Machine-learning estimates, not calculations

Q: What does estimated r2SCAN+rVV10 give for Ag(100)/SrIn2O4(100) (remark: this method failed a lab check: work of separation)?
A: The work per unit area to separate the interface into two free surfaces is 1.5 J/m².

Q: What does estimated r2SCAN+rVV10 give for TiSi2(001) (Fddd)/1T'-MoTe2(001)?
A: The work per unit area to separate the interface into two free surfaces is 0.9 J/m².

Task: estimate the estimated r2SCAN+rVV10 result for Pm-3m BaMoO3(100) on Fm-3m Co2FeAl(111).
Answer: work per unit area to separate the interface into two free surfaces 3.2 J/m²

Q: What does estimated r2SCAN+rVV10 give for P4/mmm TiAl(001) on Fm-3m Ag(100)?
A: The work per unit area to separate the interface into two free surfaces is 3.6 J/m².

Task: estimate the estimated r2SCAN+rVV10 result for P21/m Bi2In4S9(100) on F-43m SiGe(110).
Answer: work per unit area to separate the interface into two free surfaces 1 J/m²

Task: estimate the estimated r2SCAN+rVV10 result for I4/mmm Mn3Ga(001) on I41/a SrWO4(001) (remark: this method failed a lab check: work of separation).
Answer: work per unit area to separate the interface into two free surfaces 1.2 J/m²

Task: estimate the estimated r2SCAN+rVV10 result for Nb2Se9(010)/BaZrN2(001).
Answer: work per unit area to separate the interface into two free surfaces 0.7 J/m²

Task: estimate the estimated r2SCAN+rVV10 result for NaYS2(0001)/BeO(10-10).
Answer: work per unit area to separate the interface into two free surfaces 0.4 J/m²